{"compound": "Be3CaTe4", "space_group": "I-42m", "method": "ML-r2SCAN meta-GGA", "r2SCAN electronic dielectric constant": 6.50}
{"compound": "NaSr4Al2La8O18Cl3", "space_group": "P42nm", "method": "ML-r2SCAN meta-GGA", "r2SCAN electronic dielectric constant": 3.69}
{"compound": "B5K3O10Zn", "space_group": "P2_1/c", "method": "ML-HSE06 hybrid DFT", "electronic contribution to the dielectric constant": 2.34}
{"compound": "AgF3Ge", "space_group": "P4_2/mcm", "method": "ML-r2SCAN meta-GGA", "electronic contribution to the dielectric constant": 3.11}
{"compound": "CuS7Sm3Sn", "space_group": "P6_3", "method": "ML-r2SCAN meta-GGA", "r2SCAN electronic dielectric constant": 7.12}
{"compound": "HgN2Si", "space_group": "I-42d", "method": "ML-r2SCAN meta-GGA", "r2SCAN electronic dielectric constant": 7.00}
{"compound": "FeH12Mn2N6", "space_group": "R3", "method": "ML-r²SCAN+U+rVV10 and HSE06", "electronic contribution to the dielectric constant": 3.24}
{"compound": "Ag2Ga6NiO41Si4Sr18", "space_group": "P-1", "method": "ML-r2SCAN meta-GGA", "electronic contribution to the dielectric constant": 4.65}
{"compound": "Ca4WN4Cl2", "space_group": "Ibam", "method": "ML-r²SCAN and r²SCAN+rVV10", "electronic contribution to the dielectric constant": 4.18}
{"compound": "AlGa4GdO8", "space_group": "Cm", "method": "ML-r2SCAN meta-GGA", "r2SCAN electronic dielectric constant": 4.05}
{"compound": "Ti3Si2CN8", "space_group": "P-1", "method": "ML-r2SCAN meta-GGA", "r2SCAN electronic dielectric constant": 8.7}
{"compound": "GaScSe5Sr2", "space_group": "Pm", "method": "ML-HSE06 hybrid DFT", "electronic contribution to the dielectric constant": 6.06}
{"compound": "Y2Li3ScS6", "space_group": "P21", "method": "ML-HSE06 hybrid DFT", "electronic contribution to the dielectric constant": 5.35}
{"compound": "F2OSn", "space_group": "Immm", "method": "ML-r²SCAN+rVV10 and HSE06", "electronic contribution to the dielectric constant": 2.68}
{"compound": "CdGa2Te7Zn3", "space_group": "C2/m", "method": "ML-r2SCAN meta-GGA", "r2SCAN electronic dielectric constant": 8.4}
{"compound": "B2MgO14Si4Sr2", "space_group": "I-42m", "method": "ML-r2SCAN meta-GGA", "electronic contribution to the dielectric constant": 2.60}
{"compound": "B4CaLa2O10", "space_group": "P-1", "method": "ML-HSE06 hybrid DFT", "electronic contribution to the dielectric constant": 3.24}
{"compound": "Cu3O11Ta3Ti", "space_group": "P6_322", "method": "ML-r²SCAN+U and HSE06", "electronic contribution to the dielectric constant": 5.55}
{"compound": "HNaO4Te", "space_group": "P2_1/c", "method": "ML-r2SCAN meta-GGA", "electronic contribution to the dielectric constant": 2.95}
{"compound": "AlFe7O28SiTi7", "space_group": "C2/m", "method": "ML-HSE06 hybrid DFT", "electronic contribution to the dielectric constant": 5.03}
{"compound": "Co4O8Te", "space_group": "P-1", "method": "ML-PBEsol+U", "electronic contribution to the dielectric constant": 6.82}
{"compound": "Sr15Ti16SnO48", "space_group": "I4mm", "method": "ML-HSE06 hybrid DFT", "electronic contribution to the dielectric constant": 5.02}
{"compound": "Au10Ba6MgO28Pd3", "space_group": "R3m", "method": "ML-r2SCAN meta-GGA", "r2SCAN electronic dielectric constant": 5.44}
{"compound": "BiMgSc2O6", "space_group": "R3", "method": "ML-HSE06, on the structure from r²SCANh", "ion-clamped dielectric constant from the HSE06 hybrid functional": 4.69}